crystal  symmetry  case  theory  O adsorption energy (BEEF-vdW) [eV]
TiMnPt6  P4mm  (104) surface  ML-BEEF-vdW, on RPBE's structures  -0.4